Estimated by a model fitted to DFT

estimated DFT-HSE06 predicts that a Fe interstitial complexed with a vanadium interstitial in monoclinic hafnium(IV) oxide [P21/c, monoclinic] has a binding energy E_b (isolated defects minus complex) for Fermi energy at the conduction band edge of 0.36 eV. estimated HSE06 predicts that the nearest-neighbour pair of Ge at a site normally held by C and the Zn-on-Si substitution in β-SiC has a pair binding energy (Ge_C(0) + Zn_Si(-2) → Ge_C–Zn_Si(-2)) of -0.02 eV.